Estimates, from a fitted model

# ML-estimated formation enthalpy [eV atom⁻¹]; ML-estimated mean atomic volume [Å³]; ML-estimated shear modulus μ [GPa]; ML-estimated melting point T_m [K]; ML-estimated linear thermal expansivity [10⁻⁶/K]
Ga2SiO4F2: -2.8 10.33 82 1600 7.5
Sr2CdN2: -0.55 20.2 36.3 1400 14
Cl2CsIO2: -1.1 26.6 5.9 530 45
TlSnF7: -2.3 13.99 20.4 760 19
Ba1.812H2.618Br0.97I0.03: -1.2 22.1 18.3 1100 21
Ga3Ni7 (C2/m, #12): -0.34 11.61 64 1300 14
Sn3Ni2: -0.25 18.23 47.3 1100 14
Mn5.25V0.75N5.4: -0.55 10.02 93 1700 10
GaGd2: -0.54 26.7 29.5 1400 13
Sm2Ge2O7: -2.9 13.20 57 1800 6.7
Ba2ZrGe: -0.44 34.4 14.6 1300 15
IH4Al(SO4)2: -1.5 13.01 16.1 630 23
Na3FeP2: -0.50 21.3 18.8 1000 24
Sb2Se2.7Te0.3 (R-3m): -0.23 27.4 20.7 910 17
BaI2(H2O)2: -1.4 18.78 9.4 650 27
DyAsSe4: -0.9 25.9 18.0 1100 13
Ba2CdN2: -0.49 23.8 23.9 1200 14
Ce2O3ClC (Cmmm, #65): -2.9 16.74 36.5 1700 12
MgAl2Ni: -0.38 15.56 51 1200 15
Cu13Si4: -0.09 11.93 61 1200 17
Lu3Ga0.87Ge0.13: -0.46 25.2 33.2 1500 11
CrAs2: -0.22 16.08 83 1300 12
Sr2PrFeBr4O15: -1.2 15.36 22.0 920 20
Gd3Ag4ICl12: -1.8 25.4 10.3 760 23